Surrogate-model predictions

When interstitial H next to interstitial Li in 4H-SiC (P63mc) is calculated with surrogate hybrid DFT (HSE06) (remark: shallow levels aren't counted), the (2+/0) charge transition level above the VBM is 1.22 eV.
We ran ML-estimated hybrid DFT (HSE06) on Nb on the Hf site neighboring Al on the Hf site in ferroelectric orthorhombic hafnia (remark: shallow levels aren't counted) and found that its (2+/+) charge transition level above the VBM is 0.39 eV.
When Sn on Ga's site next to interstitial Li in wurtzite GaN (P63mc) is calculated with ML-estimated hybrid DFT (HSE06), the binding energy Eb (Sn_Ga• + Li_i• -> (Sn_Ga–Li_i)••, positive = bound) is -0.45 eV.
We ran ML-hybrid DFT (HSE06) on H at an interstitial site neighboring Fe on the Al site in θ-aluminum oxide (C2/m, #12) and found that its binding energy Eb (neutral pair from neutral constituents, positive = bound) is 2.72 eV.